C5H12Br3Co2N (space group No. 2) / ML-r2SCAN+rVV10 / estimated band gap 1.7 eV
Ca3 H1 O23 Pb6 V5 (space group No. 2) / ML-r2SCAN+U / estimated band gap 3.0 eV
Ba1 In1 Ir1 La4 Mg3 (space group No. 115) / ML-r²SCAN / estimated band gap 0.0 eV
C2 Ge2 Hf3 Pt2 W3 (space group No. 38) / ML-r²SCAN / estimated band gap 0.0 eV
N6 Na6 Ti2 Zr1 (space group No. 72) / ML-r²SCAN / estimated band gap 2.1 eV
SrZnTi2N4 (space group P-62c) / ML-r²SCAN / estimated band gap 1.2 eV
Ba1 Ga5 O14 Y3 (space group No. 44) / ML-r²SCAN / estimated band gap 3.5 eV
CsTa14Si14N35 (space group P3) / ML-r²SCAN / estimated band gap 0.0 eV
N3 Ti2 Zr2 (space group No. 12) / ML-r²SCAN / estimated band gap 0.0 eV
Li2SrTa2O7 (space group I4/mmm) / ML-r²SCAN / estimated band gap 2.7 eV
Sc2MgRh4In3 (space group P-4m2) / ML-r²SCAN / estimated band gap 0.0 eV
B2 Cr1 Mo2 (space group No. 127) / ML-GGA-PBEsol / estimated band gap 0.0 eV
Hf19 N14 Pt2 Tl6 (space group No. 7) / ML-DFT-LDA / estimated band gap 0.0 eV
C7H4N4S (space group No. 14) / ML-r2SCAN+rVV10 / estimated band gap 2.7 eV
Ga4 Sn2 Sr3 (space group No. 13) / ML-r²SCAN / estimated band gap 0.0 eV
Cl4 Cr1 Li2 (space group No. 15) / ML-r2SCAN+U / estimated band gap 1.8 eV